Task: estimate the ML-RPBE result for the (001) surface of Cu3Ag in P4/nmm.
Answer: energy of adsorption of CH$_3$ (GGA-RPBE) 1.45 eV

Q: What does ML-r²SCAN give for the (100) surface of ScMgCuGa in F-43m?
A: The r2SCAN-calculated adsorption energy E$_{ads}$ for CO is -2.15 eV.

Task: estimate the ML model of the study of adsorption in HSE06 (starting from r²SCAN's structures) result for the (110) surface of Ba8As5At in I-4.
Answer: E$_{ads}$ of OH (HSE06) -0.69 eV

Task: estimate the ML model of the study of adsorption in HSE06 (starting from r²SCAN's structures) result for the (0001) CaWN$_2$ surface in P6$_3$/mmc, no. 194.
Answer: hybrid-DFT (HSE06) adsorption energy for *O -0.85 eV

Q: What does ML-RPBE give for the (21-34) La$_3$InO$_6$ surface in R-3, no. 148?
A: The E$_{ad}$ of N using RPBE is 1.90 eV.

Task: estimate the ML-RPBE result for the (011) surface of Mo2Ni6P3 in Pmmn.
Answer: E$_{ad}$ of N using RPBE -0.59 eV

Q: What does an ML model of the study of adsorption in HSE06 (starting from r²SCAN's structures) give for the (010) surface of C5H5Br2N3 in Pbcn?
A: The hybrid-DFT (HSE06) adsorption energy for *O is 2.78 eV.

Task: estimate the ML model of the study of adsorption in HSE06+D4 (starting from r²SCAN+rVV10's structures) result for the (10-11) Ba$_6$Mn$_5$O$_{15}$ surface in R32, no. 155.
Answer: O* adsorption energy ΔE$_{ads}$ (hybrid DFT, HSE06+D4) 1.20 eV

Task: estimate the ML-r²SCAN result for the (001) Cu$_4$AuSi surface in Imma, no. 74.
Answer: r2SCAN-calculated hydrogen adsorption energy ΔE_H -0.04 eV

Task: estimate the ML model of the study of adsorption in HSE06 (starting from r²SCAN's structures) result for the (10-10) Dy$_5$Si$_3$O$_{12}$N surface in P6$_3$/m, no. 176.
Answer: E$_{ads}$ of CO (HSE06) -0.80 eV

Q: What does an ML model of the study of adsorption in HSE06+D4 (starting from r²SCAN's structures) give for the (210) PtCuSi surface in Pnma, no. 62?
A: The H* adsorption energy ΔE$_{ads}$ (hybrid DFT, HSE06+D4) is -0.44 eV.

Task: estimate the ML-RPBE result for the (001) Hf$_2$Cu$_3$ surface in I4/mmm, no. 139.
Answer: E$_{ad}$ of O using RPBE -1.53 eV